crystal	space group	case	method	azimuthally averaged tensile surface stress [N/m]
Sr7Cr4O12 (strontium chromium oxide)	P2_1/c	(0 1 1) surface plane	ML-r²SCAN+U	0.36